Machine-learning estimates, not calculations

Task: estimate the estimated HSE06 result for a carbon atom occupying a boron site next to a fluorine atom occupying a nitrogen site in cubic BN.
Answer: binding energy (positive if they attract) (C_B(+1) + F_N(+1) → C_B–F_N(+2)) -0.25 eV

Task: estimate the ML-estimated HSE06 result for Mo migration by the vacancy mechanism in SiC [F-43m] (3C, on Si's site, paired with a vacancy of Si, charge +2).
Answer: migration barrier 6.02 eV